Output of a DFT surrogate for materials that may not exist

[ML-r²SCAN+rVV10 with HSE06 band edges] I4/m Hf5Te4(110) on P-3m1 CaMg2N2(0001) (remark: this method failed a lab check): electron Schottky barrier = 1.61 eV
[ML-r²SCAN+rVV10 with HSE06 band edges] Im-3m Ta(110) on Pnma SrY2O4(001) (remark: this method failed a lab check): electron Schottky barrier = 1.03 eV
[ML-r²SCAN+rVV10 with HSE06 band edges] Fm-3m VH2(111) on R-3m KErS2(10-14), coincidence cell 2 (remark: this method failed a lab check; 4f levels left out): electron Schottky barrier = 1.17 eV
[ML-r²SCAN+rVV10 with HSE06 band edges] P63/mmc Nb2AlC(0001) on Cmcm MgTi2O5(001) (remark: this method failed a lab check): electron Schottky barrier = 0.47 eV
[ML-r²SCAN+rVV10 with HSE06 band edges] Fm-3m ScSe(100) on Ia-3 La2O3(110) (remark: this method failed a lab check): electron Schottky barrier = 0.72 eV
[ML-r²SCAN+rVV10 with HSE06 band edges] P6_222 NbGe2(10-10) on Pnma YScO3(001) (remark: this method failed a lab check): electron Schottky barrier = 2.78 eV
[ML-r²SCAN+rVV10 with HSE06 band edges] Pnma Ni2Ge(100) on Pmn2_1 Cu3PSe4(110) (remark: this method failed a lab check): electron Schottky barrier = 0.57 eV
[ML-r²SCAN+rVV10 with HSE06 band edges] P3121 IrGe4(0001) on Pnma ScAlO3(110), fit 3 (remark: this method failed a lab check): electron Schottky barrier = 2.60 eV
[ML-r²SCAN+rVV10 with HSE06 band edges] P4/mmm CoPt(101) on Fm-3m CeO2(111), coincidence cell 3 (remark: this method failed a lab check): electron Schottky barrier = 0.80 eV
[ML-r²SCAN+rVV10 with HSE06 band edges] I4/mmm NbGa3(001) on Fm-3m CdF2(111) (remark: this method failed a lab check): electron Schottky barrier = 0.24 eV
[ML-r²SCAN+rVV10 with HSE06 band edges] Pnnm CuSe2(010) on Pnma MgB4(100) (remark: this method failed a lab check): electron Schottky barrier = 1.26 eV
[ML-r²SCAN+rVV10 with HSE06 band edges] P-3m1 Ta2C(01-11) on Pm-3m BaZrO3(110) (remark: this method failed a lab check): electron Schottky barrier = 0.43 eV
[ML-r²SCAN+rVV10 with HSE06 band edges] P6/mmm ThNi2(10-11) on Fm-3m Cs2ZrCl6(110) (remark: this method failed a lab check): electron Schottky barrier = 0.41 eV
[ML-r²SCAN+rVV10 with HSE06 band edges] Fm-3m Au(111) on P-3m1 Sm2O2Se(01-11) (remark: this method failed a lab check; 4f levels left out): electron Schottky barrier = 1.79 eV
[ML-r²SCAN+rVV10 with HSE06 band edges] I4/mmm TiGa3(101) on F-43m InP(110) (remark: this method failed a lab check): electron Schottky barrier = 0.35 eV
[ML-r²SCAN+rVV10 with HSE06 band edges] P6_3/mmc V2AlC(0001) on Fm-3m SnF3(110) (remark: this method failed a lab check): electron Schottky barrier = 1.35 eV
[ML-r²SCAN+rVV10 with HSE06 band edges] Fm-3m Pt(111) on P6_3/mmc CaIn2P2(0001) (remark: this method failed a lab check): electron Schottky barrier = 1.19 eV
[ML-r²SCAN+rVV10 with HSE06 band edges] P-6m2 TaN(10-10) on P4/nmm PrSF(001) (remark: this method failed a lab check; 4f levels left out): electron Schottky barrier = 0.40 eV
[ML-r²SCAN+rVV10 with HSE06 band edges] P6/mmm MgB2(10-10) on P-3m1 La2O3(0001) (remark: this method failed a lab check): electron Schottky barrier = 1.77 eV
[ML-r²SCAN+rVV10 with HSE06 band edges] Im-3m Cr(100) on P6_3/mmc InSe(0001) (remark: this method failed a lab check): electron Schottky barrier = 0.72 eV
[ML-r²SCAN+rVV10 with HSE06 band edges] P63/mmc Mg(10-10) on Pa-3 PtAs2(100) (remark: this method failed a lab check): electron Schottky barrier = 0.28 eV
[ML-r²SCAN+rVV10 with HSE06 band edges] P4_2/mnm IrO2(100) on P-4m2 Si3Ge(112) [diamond structure (110)] (remark: this method failed a lab check): electron Schottky barrier = 0.61 eV
[ML-r²SCAN+rVV10 with HSE06 band edges] Fm-3m AcH2(110) on P6_3mc ZnO(11-20) (remark: this method failed a lab check): electron Schottky barrier = -0.18 eV
[ML-r²SCAN+rVV10 with HSE06 band edges] R-3m LiPb(10-11) on Pca2_1 ZrO2(110), coincidence cell 3 (remark: this method failed a lab check): electron Schottky barrier = 1.00 eV
[ML-r²SCAN+rVV10 with HSE06 band edges] Fm-3m Ir(110) on Fm-3m CaF2(110) (remark: this method failed a lab check): electron Schottky barrier = 3.70 eV
[ML-r²SCAN+rVV10 with HSE06 band edges] P4_2/mnm IrO2(101) on Fm-3m K2O(111) (remark: this method failed a lab check): electron Schottky barrier = 2.57 eV
[ML-r²SCAN+rVV10 with HSE06 band edges] Cmcm NiB(111) on R-3m CdCN2(01-12) (remark: this method failed a lab check): electron Schottky barrier = 2.12 eV
[ML-r²SCAN+rVV10 with HSE06 band edges] P6/mmm SrAg5(0001) on F-43m CdTe(110) (remark: this method failed a lab check): electron Schottky barrier = 0.27 eV
[ML-r²SCAN+rVV10 with HSE06 band edges] Pnma PdSi(011) on Pbcn AlTaO4(010) (remark: this method failed a lab check): electron Schottky barrier = 0.67 eV
[ML-r²SCAN+rVV10 with HSE06 band edges] Imm2 Cu2GeTe3(101) on F-43m AlAs(110) (remark: this method failed a lab check): electron Schottky barrier = 0.98 eV
[ML-r²SCAN+rVV10 with HSE06 band edges] P-3m1 Zr5Te6(11-20) on F-43m CdS(100) (remark: this method failed a lab check): electron Schottky barrier = 0.12 eV
[ML-r²SCAN+rVV10 with HSE06 band edges] Pm-3m ScPd3(110) on Pnma ThS2(100) (remark: this method failed a lab check): electron Schottky barrier = 0.00 eV